Please note that all values here are machine-learned estimates of the indicated method's results, not actual calculations or measurements. Some random noise has been added.

For substitutional P on the Si site at the boundary between Si(110) and a film of Sr5Ge3 (relaxed from COD 8101451) (remark: an idealized interface), ML-DFT (r2SCAN) gives the bulk-to-interface transfer energy (dopant energy at the best interface site minus that in the semiconductor) as -1.86 eV.
Density functional theory with ML-DFT (r2SCAN) puts the bulk-to-interface segregation energy for one W atom in an interstitial position located at the Si(100)/AuCu boundary (remark: an idealized interface) at -1.1 eV.
For the dopant segregation energy (positive if the dopant prefers the semiconductor interior to every interface site) of substitutional Ga on the Si site at the SiGe(110) face beneath a layer of La3In (remark: an idealized interface), ML-DFT (r2SCAN) yields -0.65 eV.
Property: interfacial segregation energy (energy at the preferred interface site, taking the semiconductor interior as zero); system: an interstitial B atom at the interface between Zn0.7Zr0.3O1.3 and Si(100) (remark: an idealized interface; a learned potential made the glass); ML-DFT (r2SCAN) value: about -2.71 eV.
ML-DFT (r2SCAN) puts the best-site segregation energy for a single Ni interstitial at the interface of Si(100) with an overlayer of HfRh (remark: an idealized interface) at -1.5 eV.
According to ML-DFT (r2SCAN), the segregation energy per atom (most stable interface position minus a position inside the semiconductor) for an interstitial Mn atom placed at the B0.9Hf0.1O1.55-on-Si(100) interface (remark: an idealized interface; a learned potential made the glass) equals -0.2 eV.
For As on the Si sublattice at the VN/Si(111) interface (remark: an idealized interface), ML-DFT (r2SCAN) gives the interfacial dopant segregation energy as about -0.5 eV.
For an interstitial vanadium atom at the junction of Sb and Si(100) (remark: an idealized interface), we find the ML-DFT (r2SCAN) segregation energy per dopant atom to be -0.83 eV.
Within ML-DFT (r2SCAN), the segregation energy per atom (most stable interface position minus a position inside the semiconductor) for interstitial vanadium at the buried interface of Er5Si3-covered Ge(100) (remark: an idealized interface) comes to -2.43 eV.
Next is the Ta0.7La0.3O2.2/Si(100) interface with the Ga-on-Si substitution (remark: an idealized interface; a learned potential made the glass), where ML-DFT (r2SCAN) puts the interface segregation energy at -0.1 eV.
In ML-DFT (r2SCAN), the dopant segregation energy (best interface site relative to the semiconductor interior, negative if the interface is preferred) associated with one Te atom in place of a host Ge atom at an interface site in the LaSi (FeB type)/Ge(110) stack (remark: an idealized interface) is -2.8 eV.
Result for Be on the Si sublattice at the plane of contact between Pd and Si(100) (remark: an idealized interface), ML-DFT (r2SCAN) level, dopant segregation energy: -1.8 eV.
For a system consisting of a single Ti interstitial sitting between the La2Ni3 film and the Si(110) surface (remark: an idealized interface), the ML-DFT (r2SCAN) segregation energy (dopant energy at the best interface site minus that inside the semiconductor) is -1.8 eV.
